A fitted model's guesses for possibly hypothetical materials

Calculations on Sr2OS [I-42d] with ML-DFT (r2SCAN) yield an ionic permittivity of 7. With ML-PBEsol+U, we obtain for La3Y2Nb5V3Zn2O30 [C2] an ionic permittivity of 20.